| formula | space group | theory | enthalpy of formation [eV atom⁻¹] |
|---|---|---|---|
| BiGa3Te6 | P1 | ML-r2SCAN+rVV10 | -0.30 |